Surrogate-model predictions

With ML-r²SCAN+rVV10, we obtain for tetragonal WB(001) grown on orthorhombic KCuO₂(010) (remark: this method failed a lab check: work of separation) a work of interfacial separation of 0.4 J m-2.
With ML-r²SCAN+rVV10, we obtain for cubic Fe₃Si(111) grown on cubic Ca₃SnO(110) (remark: this method failed a lab check: work of separation) a work of interfacial separation of 1.7 J m-2.
With ML-r²SCAN+rVV10, we obtain for tetragonal HgCdTe₂(100) [zincblende (110)] grown on tetragonal Ca₄As₂O(001) a work of interfacial separation of 0.7 J m-2.
Calculations on Pa-3 PdSb2(111) on P63/mmc Ta2GaC(0001) with ML-r²SCAN+rVV10 yield a work of interfacial separation of 3.2 J m-2.
With ML-r²SCAN+rVV10, we obtain for cubic ZrN(100) grown on orthorhombic K₂S₃(010) (remark: this method failed a lab check: work of separation) a work of interfacial separation of 1.7 J m-2.
With ML-r²SCAN+rVV10, we obtain for W(111) [Pm3̄n] grown on hexagonal Pm(0001) a work of interfacial separation of 3.8 J m-2.
Calculations on P-31m Ta2N(0001) on Pm-3m NdZn(110) with ML-r²SCAN+rVV10 yield a work of interfacial separation of 3.4 J m-2.
Calculations on Cmcm LaRh(001) on P-6m2 WC(10-10) with ML-r²SCAN+rVV10 yield a work of interfacial separation of 3.4 J m-2.
With ML-r²SCAN+rVV10, we obtain for hexagonal Nb₃Se₄(112̄0) grown on tetragonal Hf₃Si₂(100) a work of interfacial separation of 2 J m-2.
Calculations on the TiAl(101)/Pd₂Si(101̄1) (Fe2P structure) interface with ML-r²SCAN+rVV10 (remark: this method has passed no lab check, and failed one on pairs that react) yield a work of separation (WoS) of 3.2 J m-2.
Calculations on tetragonal Sn(100) grown on monoclinic Nb₂O₅(001) with ML-r²SCAN+rVV10 (remark: this method failed a lab check: work of separation) yield a work of interfacial separation of 0.4 J m-2.
Calculations on cubic Co₂FeGa(100) grown on orthorhombic PbZrO₃(001) with ML-r²SCAN+rVV10 (remark: this method failed a lab check: work of separation) yield a work of interfacial separation of 2.3 J m-2.
Calculations on cubic ZrIr₃(111) grown on hexagonal Tb(0001) with ML-r²SCAN+rVV10 yield a work of interfacial separation of 4.2 J m-2.
Calculations on P63/mmc Hf2S(0001) on I-42m Cu2CdGeTe4(001) with ML-r²SCAN+rVV10 (remark: this method failed a lab check: work of separation) yield a work of interfacial separation of 2.6 J m-2.
Calculations on cubic Fe(111) grown on hexagonal YSi₂(101̄1) with ML-r²SCAN+rVV10 yield a work of interfacial separation of 3.4 J m-2.
Calculations on hexagonal Ho(0001) grown on tetragonal HfO₂(101) with ML-r²SCAN+rVV10 (remark: this method failed a lab check: work of separation) yield a work of interfacial separation of 2.2 J m-2.
Calculations on cubic Ti₃AlC(100) grown on cubic HoRh(111) with ML-r²SCAN+rVV10 yield a work of interfacial separation of 3.5 J m-2.
With ML-r²SCAN+rVV10, we obtain for F-43m NiMnSb(110) on Fm-3m Pt(110) a work of interfacial separation of 3.9 J m-2.
Calculations on P213 FeSi(100) on Fm-3m GeTe(100) with ML-r²SCAN+rVV10 yield a work of interfacial separation of 2.2 J m-2.
Calculations on tetragonal MoO₂(100) grown on monoclinic YTaO₄(001) with ML-r²SCAN+rVV10 (remark: this method failed a lab check: work of separation) yield a work of interfacial separation of 1.6 J m-2.
Calculations on Pnma Pd3B(001) on P-4m2 HgCdTe2(100) [zincblende (110)] with ML-r²SCAN+rVV10 (remark: this method failed a lab check: work of separation) yield a work of interfacial separation of 1.3 J m-2.
Calculations on tetragonal TiAl₃(001) grown on orthorhombic Ba₂In₂O₅(100) with ML-r²SCAN+rVV10 (remark: this method failed a lab check: work of separation) yield a work of interfacial separation of 3.3 J m-2.
With ML-r²SCAN+rVV10, we obtain for orthorhombic Pd₃Te₂(110) grown on hexagonal WB₂(0001) a work of interfacial separation of 3.8 J m-2.
With ML-r²SCAN+rVV10, we obtain for rhombohedral Bi₄Se₃(0001) grown on cubic Rb₂O(111) (remark: this method failed a lab check: work of separation) a work of interfacial separation of 0.4 J m-2.